Machine-learning estimates, not calculations

CuZn(110) on TiC(110) (rock salt structure) by estimated r²SCAN+rVV10 (remark: this method has passed no lab check, and failed one on pairs that react) -> work of separation 3.31 J/m²
SrHCl(001)/Ba2ZrO4(001) by estimated r²SCAN+rVV10 -> work of separation 0.48 J/m²